Calculated results with some random noise added

quartz (SiO2) in P3221, single H interstitial and an extra O atom between lattice sites on neighbouring sites by approximate HSE06 -> neutral binding energy 3.92 eV
rutile SnO2, F at an O site beside Al replacing a Sn atom by approximate HSE06 -> ε(+1/0) above the valence band maximum 0.15 eV
zinc-blende CdTe, In on Cd's site next to interstitial H by approximate HSE06 -> binding energy of the complex formed via In_Cd(+1) + H_i(-1) → In_Cd–H_i(0) 0.86 eV
Hf0.5Zr0.5O2 in hafnia's polar orthorhombic form, with Hf and Zr in alternate (001) planes, W on Hf's site next to a vacancy of Zr by approximate HSE06 (remark: some electrons of W_Hf–v_Zr(-7) may be the host's own; W_Hf–v_Zr(-7) may not be converged; some electrons of W_Hf(-3) may be the host's own; v_Zr can rearrange into a lower defect; a level of W_Hf–v_Zr may be missing) -> pair binding energy at total charge -7 -0.91 eV
alpha-Al2O3 in R-3c, C at an O site next to N in place of one O atom by approximate HSE06 (remark: the host may rearrange around C_O–N_O(+3)) -> transition level above valence band (+3/+2) 2.56 eV
monoclinic HfO2, Si on the Hf sublattice as a nearest neighbour of Ta substituting for Hf by approximate HSE06 -> fixed-charge binding energy for Si_Hf(-1) + Ta_Hf(0) → Si_Hf–Ta_Hf(-1) 0.33 eV
zinc-blende GaAs in F-43m, As on Ga's site next to a vacancy of Ga by approximate HSE06 (remark: As_Ga–v_Ga(+1) can rearrange into a lower defect; As_Ga–v_Ga can rearrange into a lower defect; v_Ga can rearrange into a lower defect) -> pair binding energy at total charge +1 0.59 eV
zinc-blende GaP, complex of a Si atom occupying a Ga site and a V_Ga vacancy by approximate HSE06 (remark: Si_Ga–v_Ga can rearrange into a lower defect; v_Ga can rearrange into a lower defect) -> binding energy when E_F lies at the conduction band's bottom 1.38 eV